Estimates, from a fitted model

Columns: ML-estimated band gap [eV]; ML-estimated compression modulus [GPa]; ML-estimated formation enthalpy [eV/atom]
Ba0.18Cs0.82Mg2Se3 | 3.20, 27.2, -1.53
Y2Na0.27Li0.03Te2.92 | 1.23, 43.2, -1.61
KSmGeO4 | 5.22, 80, -2.77
K3Nb2AsS11 | 2.06, 19.7, -0.91
SmB0.5La0.5Sb2O8 | 3.79, 136, -2.53
Tb2EuHg3S2Cl10 | 3.21, 33.7, -1.78
NaErZnWO6 | 3.67, 135, -2.62
MnGe2(SeN)2 | 2.34, 60, -0.34
Cd2ZnSb2 | 0.28, 46.2, -0.09
K0.1Na0.9YbS2 (R-3m) | 2.66, 53, -1.97
Dy0.04Cr0.96Br2 | 2.73, 19.7, -1.05
CaFe2MoSe7 | 0.92, 32.9, -0.70
ZrS0.64Se1.36 | 1.26, 37.1, -1.59
FeRhO3 | 1.35, 220, -1.34
Cd2GeSe4 | 1.83, 38.9, -0.56
Ag2In2Sn0.06Ge0.94Te6 | 0.82, 29.1, -0.25